Estimates, from a fitted model

For each compound: ML-estimated elastic stiffness constant C44 [GPa]; ML-estimated Debye temperature θ_D [kelvins]; ML-estimated bulk modulus B [GPa]; ML-estimated volume per atom [Å³]
La3Sb7, 27 219 54 30.0
Sr0.0008Ca0.0802Mg0.069Al1.9Fe2.925Si3O12, 90 714 180 9.57
Ta0.2Fe0.8 (P63/mmc), 90 382 190 12.67
BaMnIrO6, 33 303 80 14.30
Sr5Gd4H6O14, 33 360 80 12.89
Lu0.98Y0.02, 28 182 48 29.7
ZrHf2Si2, 120 380 140 18.10
LuFe2N4, 73 430 150 11.19
SrMgO2, 78 536 110 13.43
Ba(HSe)2, 12 159 19 24.0
TaMoPt, 80 309 280 15.97
Mo3As4.54Sr2.46, 42 261 74 22.1
KCu3, 9 219 40 21.4
Rb2AgInBr6, 9 146 24 32.9
Gd0.2Lu0.8, 28 178 46 29.8
K2AgBiF6, 11 218 41 18.21
NiB2, 120 743 240 7.75
Sb0.72As1.28, 39 247 47 24.5
LaAgSbF9, 16 238 40 15.36
Mn0.52Fe0.48, 140 445 130 12.01
TmGaN2, 80 425 160 13.13
Cs2Ti0.4Sn0.6Br6 (Fm-3m), 6.9 116 11 35.8
NaAlS2, 22 315 34 22.0
AuI3 (R-3), 8 104 13 37.7